Estimates, from a fitted model

For each compound: ML-estimated band gap [electron volts]; ML-estimated rigidity [GPa]; ML-estimated formation energy [eV per atom]; ML-estimated electronic permittivity
Cs6Ho21Se30.6Rb3.4Cl 2.05 23 -2.00 5.2
Mn12Sb8S17O58 3.96 20 -1.57 3.33
Ba2IrLaO6 0.66 43 -2.57 6.2
Li2ZnSiSe4 3.08 18 -1.01 5.1
Ga0.1Hg0.9Sb0.11S0.89 1.57 13 -0.30 8.3
NaAlSi3Pd2S10 1.88 14 -0.88 5.3
hexagonal Be0.05Zn0.95O [P6_3mc, #186] 3.38 47 -1.86 3.64
CsBiCdTe3 0.88 10 -0.58 8.6
Na2Nb4Se4S19 1.67 13 -0.71 6.1
Cs0.08Rb0.92F 9.96 12 -2.87 1.97
KTi2O6 3.02 42 -2.60 3.92
MnF4 2.61 18 -2.33 2.79
MoRhO5 1.77 26 -1.43 5.6
NaHf2CuS5 1.62 28 -1.52 7.0
orthorhombic Ba0.92Cu0.08Nb8O14 [Pbam, #55] 0.41 90 -2.74 11.2
Ba2NdNbS6 1.53 27 -1.97 7.3
TbMn0.8Ni0.2O3 1.38 74 -2.95 5.4
AgScSiS4 2.47 25 -1.19 6.3
Li0.5Cd0.6Ge1.5Ga0.4N3 2.90 78 -0.36 4.94
Cs2Pr2Ti2Bi2O11 3.14 45 -2.69 5.0
Ag3Te2Au0.97Pt0.03 0.53 11 -0.10 14.8
MnAlB14 1.52 180 -0.14 10.0
MgTiS3 1.32 35 -1.51 8.5
CsBiSBr2 1.62 9 -1.12 5.2
YSbO4 4.29 69 -2.70 3.76
CsDyCdS3 3.20 18 -1.67 4.72
Cs2YKI6 3.84 5.7 -1.74 3.24
Hg2NaCu3O5 1.66 23 -0.78 5.6
Ca2Lu0.8Sc0.2SbO6 4.16 80 -3.04 3.65
In0.89Al0.11N 1.33 62 -0.24 6.4
ClLuO4W 4.02 26 -2.72 3.44
Lu3Te2NO 1.59 36 -2.19 7.5